Estimated by a model fitted to DFT

compound	theory	remark	work of separation [J m-2]
BaNb7O9(001) [P4/mmm] on top of Ti3InN(100) [Pm-3m]	ML-estimated r²SCAN+rVV10	-	3.29
BeS(110) [F-43m] on top of GeS(001) [Pnma]	ML-estimated r²SCAN+rVV10	-	0.28
NbGa3(101) [I4/mmm] on top of Ta2C(10-10) [P-3m1]	ML-estimated r²SCAN+rVV10	-	4.68
Y3Ge5(010) [Fdd2] on top of LaS(100) [Fm-3m]	ML-estimated r²SCAN+rVV10	-	1.19
Ni3P(110) [I-4] on top of Bi(01-12) [R-3m]	ML-estimated r²SCAN+rVV10	-	1.46
Sr2Nb5O9(001) [P4/mmm] on top of BaNbO3(111) [Pm-3m]	ML-estimated r²SCAN+rVV10	-	1.93
Pnnm CrB4(101) on Pm-3m YZn(100)	ML-estimated r²SCAN+rVV10	-	3.08
ThNi2(0001) [P6/mmm] on top of NiAs(10-11) [P63/mmc]	ML-estimated r²SCAN+rVV10	-	3.41
TmAu(111) [Pm-3m] on top of YOF(0001) [R-3m]	ML-estimated r²SCAN+rVV10	this method failed a lab check: work of separation	0.91
Ni(111) on NiSi(210) (MnP structure)	ML-estimated r²SCAN+rVV10	this method has passed no lab check, and failed one on pairs that react	3.79
MgPd(100) [Pm-3m] on top of MgF2(100) [P42/mnm]	ML-estimated r²SCAN+rVV10	this method failed a lab check: work of separation	0.8
P6/mmm ThNi2(10-10) on Pm-3m ZrRu(110)	ML-estimated r²SCAN+rVV10	-	4.31
Ti3SiC2(0001) [P63/mmc] on top of TbMg(111) [Pm-3m]	ML-estimated r²SCAN+rVV10	-	3.4
V3S(110) [I-42m] on top of Cu15Si4(100) [I-43d]	ML-estimated r²SCAN+rVV10	-	2.68
TaC(100) [Fm-3m] on top of Fe(100) [Im-3m]	ML-estimated r²SCAN+rVV10	-	3.05
YPd3(100) [Pm-3m] on top of ScF3(100) [Pm-3m]	ML-estimated r²SCAN+rVV10	this method failed a lab check: work of separation	0.98
CoAsS(010) [Pca21] on top of SrMoO4(001) [I41/a]	ML-estimated r²SCAN+rVV10	-	0.97
AuI(001) [P42/ncm] on top of ScN(100) [Fm-3m]	ML-estimated r²SCAN+rVV10	-	0.4
TiB2(10-11) [P6/mmm] on top of Rb2O(111) [Fm-3m]	ML-estimated r²SCAN+rVV10	this method failed a lab check: work of separation	0.6
ZrTe2(0001) [P-3m1] on top of AgAlSe2(110) [I-42d]	ML-estimated r²SCAN+rVV10	this method failed a lab check: work of separation	0.21
TiSi2(010) [Cmcm] on top of Pt2Ge(10-10) [P-62m]	ML-estimated r²SCAN+rVV10	-	3.72
ThP(100) [Fm-3m] on top of CaMg2As2(10-11) [P-3m1]	ML-estimated r²SCAN+rVV10	this method failed a lab check: work of separation	1.2
Pt(100) [Fm-3m] on top of VFeSb(100) [F-43m]	ML-estimated r²SCAN+rVV10	this method failed a lab check: work of separation	4.23
R-3 CaPtF6(01-12) on I-42m Zr3GeO8(101)	ML-estimated r²SCAN+rVV10	-	0.9